Estimated by a model fitted to DFT

- m-HfO2, In–Fe defect pair (In(Hf)–Fe(i)): surrogate HSE binding energy (isolated defects minus complex) for neutral defects 3.56 eV